Output of a DFT surrogate for materials that may not exist (not simulated directly):

ML-r2SCAN with HSE06 band edges gives a beryllium substitutional on gallium in CuGaO2 (copper gallium oxide) (space group R-3m) (at the chemical potential limit most favorable to the defect) (remark: further charges may be stable) a midgap formation energy of 0.40 eV. an ML model of the study of a defect (r2SCAN, against HSE06's band edges) predicts that interstitial H in CaZrO3 (space group Pnma) (remark: further charges may be stable) has a formation energy of the defect with the Fermi level at mid-gap, under growth conditions that favour it of 0.75 eV. an ML model of the study of a defect (r2SCAN, against HSE06's band edges) gives interstitial Te in MgMoO4 (space group C2/m) (remark: further charges may be stable) a formation energy of the defect with the Fermi level at mid-gap, under growth conditions that favour it of 3.17 eV. ML-r2SCAN with HSE06 band edges gives a sulfur substitutional on phosphorus in ordered BeSiAs0.5P1.5 (space group C2) (at the chemical potential limit most favorable to the defect) (remark: further charges may be stable) a midgap formation energy of 0.83 eV. an ML model of the study of a defect (r2SCAN, against HSE06's band edges) gives interstitial hydrogen in Cu2HgGeS4 (space group Pmn2_1) (remark: further charges may be stable) a formation energy of the defect with the Fermi level at mid-gap, under growth conditions that favour it of 1.38 eV. ML-r2SCAN+rVV10 with HSE06 band edges predicts that rhodium on the zirconium site in Rh2ZrS5 (space group P-3m1) (at the chemical potential limit most favorable to the defect) (remark: further charges may be stable) has a midgap formation energy of 0.80 eV. ML-r2SCAN+rVV10 with HSE06 band edges predicts that a selenium monovacancy in Al2Cu3Ag2B3Se10 (space group I-42d) (at the chemical potential limit most favorable to the defect) (remark: further charges may be stable) has a midgap formation energy of 2.14 eV. ML-r2SCAN with HSE06 band edges predicts that Al on Mg's site in MgZn2Se3 (space group Cc) (in the growth that favours it most) (remark: further charges may be stable) has a midgap formation energy of -0.41 eV. ML-r2SCAN+rVV10 with HSE06 band edges predicts that a copper substitutional on cadmium in HgCd2Se3 (space group Cc) (at the chemical potential limit most favorable to the defect) (remark: further charges may be stable) has a midgap formation energy of 0.46 eV. ML-r2SCAN with HSE06 band edges gives a lanthanum substitutional on strontium in SrMgP3O2N5 (space group P2_1/c) (at the chemical potential limit most favorable to the defect) (remark: further charges may be stable) a midgap formation energy of 0.42 eV. ML-r2SCAN with HSE06 band edges predicts that a zinc substitutional on scandium in A-type scandium(III) oxide (at the chemical potential limit most favorable to the defect) (remark: further charges may be stable) has a midgap formation energy of 0.10 eV. ML-r2SCAN with HSE06 band edges predicts that an arsenic monovacancy in BiAsO4 (bismuth(III) arsenate) (space group I4_1/amd) (at the chemical potential limit most favorable to the defect) (remark: further charges may be stable) has a midgap formation energy of 4.25 eV. ML-r2SCAN with HSE06 band edges gives a nitrogen substitutional on oxygen in Fe3AsP2O12 (space group C2) (at the chemical potential limit most favorable to the defect) (remark: further charges may be stable) a midgap formation energy of 3.82 eV. ML-r2SCAN with HSE06 band edges predicts that a native oxygen interstitial in CaSn(PO4)2 (space group C2/c) (at the chemical potential limit most favorable to the defect) (remark: further charges may be stable) has a midgap formation energy of 3.24 eV. ML-r2SCAN+rVV10 with HSE06 band edges gives an oxygen monovacancy in Al4Ge3O12 (space group C2/c) (at the chemical potential limit most favorable to the defect) (remark: further charges may be stable) a midgap formation energy of 1.67 eV. an ML model of the study of a defect (r2SCAN, against HSE06's band edges) predicts that a fluorine substitutional on oxygen in YSc3O6 (space group P2_1/m) (remark: further charges may be stable) has a formation energy of the defect with the Fermi level at mid-gap, under growth conditions that favour it of -1.95 eV. ML-r2SCAN with HSE06 band edges predicts that a zinc substitutional on aluminum in hexagonal tungsten bronze-type aluminum trifluoride (at the chemical potential limit most favorable to the defect) (remark: further charges may be stable) has a midgap formation energy of -0.48 eV. ML-r2SCAN+rVV10 with HSE06 band edges predicts that Ge on Tb's site in KTbS2 (space group R-3m) (in the growth that favours it most) (remark: further charges may be stable) has a midgap formation energy of 1.22 eV. ML-r2SCAN with HSE06 band edges gives interstitial S in HgAl2S4 (space group Fd-3m) (in the growth that favours it most) (remark: further charges may be stable) a midgap formation energy of 1.95 eV. ML-r2SCAN+rVV10 with HSE06 band edges predicts that a native oxygen interstitial in Bi2O2(PtO3) (space group Pc) (at the chemical potential limit most favorable to the defect) (remark: further charges may be stable) has a midgap formation energy of 1.21 eV. an ML model of the study of a defect (r2SCAN+rVV10, against HSE06's band edges) gives interstitial phosphorus in ordered Sb2Se2.25S0.75 (space group P-1) (remark: further charges may be stable) a formation energy of the defect with the Fermi level at mid-gap, under growth conditions that favour it of 1.21 eV. ML-r2SCAN with HSE06 band edges predicts that a sulfur monovacancy in TlAlGeS3 (space group P2_1/m) (at the chemical potential limit most favorable to the defect) (remark: further charges may be stable) has a midgap formation energy of 1.69 eV. an ML model of the study of a defect (r2SCAN+rVV10, against HSE06's band edges) gives Sb on Se's site in LiZn3InSe5 (space group C2) (remark: further charges may be stable) a formation energy of the defect with the Fermi level at mid-gap, under growth conditions that favour it of 1.29 eV. ML-r2SCAN with HSE06 band edges predicts that interstitial tellurium in Tm2CrS4 (space group Pca2_1) (at the chemical potential limit most favorable to the defect) (remark: further charges may be stable) has a midgap formation energy of 3.26 eV.